CaLaSi2 in #38 | ML-DFT (r2SCAN) | states at the Fermi level 0.51 per eV per atom
AlPdAu6 in Fmmm | ML-DFT (r2SCAN) | states at the Fermi level 0.32 per eV per atom
Cu2PdSr6 in #162 | ML-DFT (r2SCAN) | states at the Fermi level 0.55 per eV per atom
GeMn8 in #139 | ML-DFT (r2SCAN) | states at the Fermi level 0.66 per eV per atom
Sc4PdAgGa2 in R-3m | ML-DFT (r2SCAN) | states at the Fermi level 0.55 per eV per atom
FePdGe2 in Pmc21 | ML-DFT (r2SCAN) | states at the Fermi level 0.29 per eV per atom
CrPt2Au in P4/mmm | ML-DFT (r2SCAN) | states at the Fermi level 0.61 per eV per atom
Au12CoFe7 in #143 | ML-DFT (r2SCAN) | states at the Fermi level 0.47 per eV per atom
Eu4MgO12V3 in #2 | ML-DFT (r2SCAN) | states at the Fermi level 0.9 per eV per atom
In3Sc5 in #123 | ML-DFT (r2SCAN) | states at the Fermi level 0.66 per eV per atom
ScW15 in #221 | ML-DFT (r2SCAN) | states at the Fermi level 0.32 per eV per atom
ScHf4Ir5Au5 in R3m | ML-DFT (r2SCAN) | states at the Fermi level 0.38 per eV per atom
Rh7Sc4Sn6 in #229 | ML-DFT (r2SCAN) | states at the Fermi level 0.47 per eV per atom
Au2Cr3Sb3 in #71 | ML-DFT (r2SCAN) | states at the Fermi level 0.33 per eV per atom
AgAs8Ir4Zn in #227 | ML-DFT (r2SCAN) | states at the Fermi level 0.42 per eV per atom
Co5FeLa3Mg12Mn in #17 | ML-DFT (r2SCAN) | states at the Fermi level 0.54 per eV per atom
Ga4LaRh in #63 | ML-DFT (r2SCAN) | states at the Fermi level 0.33 per eV per atom
Ga32La9Sn12Th3 in #63 | ML-DFT (r2SCAN) | states at the Fermi level 0.32 per eV per atom
GdNbGa25Si3 in P-3 | ML-DFT (r2SCAN) | states at the Fermi level 0.29 per eV per atom
Au3Ba4O9Y in #123 | ML-DFT (r2SCAN) | states at the Fermi level 0.15 per eV per atom
InSrYZn in #216 | ML-DFT (r2SCAN) | states at the Fermi level 0.46 per eV per atom
IrNi3Pt in #12 | ML-DFT (r2SCAN) | states at the Fermi level 1.1 per eV per atom
Hf2LaNi2 in #129 | ML-DFT (r2SCAN) | states at the Fermi level 0.8 per eV per atom
Hf4Cr6Ni5Rh15 in C2/m | ML-DFT (r2SCAN) | states at the Fermi level 0.8 per eV per atom
Ca2Cu4O8Y in #65 | ML-DFT (r2SCAN) | states at the Fermi level 0.15 per eV per atom
Ni7P2Sn in #139 | ML-DFT (r2SCAN) | states at the Fermi level 0.57 per eV per atom
Ca2In4MgRh in #38 | ML-DFT (r2SCAN) | states at the Fermi level 0.41 per eV per atom
Cu2MnRh5 in #139 | ML-DFT (r2SCAN) | states at the Fermi level 1.0 per eV per atom
InPt6Sb in #25 | ML-DFT (r2SCAN) | states at the Fermi level 0.44 per eV per atom
Ca4Ir7As6 in Im-3m | ML-DFT (r2SCAN) | states at the Fermi level 0.41 per eV per atom
BaLa2RhSc in #5 | ML-DFT (r2SCAN) | states at the Fermi level 1.0 per eV per atom
Al5Pt6Ru in #71 | ML-DFT (r2SCAN) | states at the Fermi level 0.29 per eV per atom